Surrogate-model predictions for possibly hypothetical materials (not simulated directly):

ML-r²SCAN run on monoclinic AgRhS2 (P2_1/m) finished: Debye temperature θD from the average phonon frequency = 439 K
ML-rev-vdW-DF2 run on rhombohedral PbBiAuS3 (R3m) finished: cell volume per atom = 26.4 Å³ per atom
ML-r2SCAN+rVV10 with HSE06 band edges run on orthorhombic PtGeSe(010) with a tetragonal Sn(101) overlayer (remark: this method failed a lab check) finished: p-SBH = 0.62 eV
ML-r²SCAN run on tetragonal MgMoPd6 (P4/mmm) finished: imaginary part of the dielectric constant due to interband transitions at 0.5 eV = 47